Predictions of a model fitted to DFT for possibly hypothetical materials (not simulated directly)

Pd(111) on RuB2(110) (ruthenium diboride structure) / ML-r²SCAN+rVV10 (remark: this method failed a lab check) / interfacial work of separation 4.13 J/m^2